These calculated values have been blurred a little, so none is exact

Task: estimate the approximate HSE06 result for a vacant O site paired with one H atom in an interstitial position at nearest-neighbour distance in monoclinic HfO2 (P21/c).
Answer: defect-pair binding energy for v_O(+2) + H_i(+1) → v_O–H_i(+3) -0.36 eV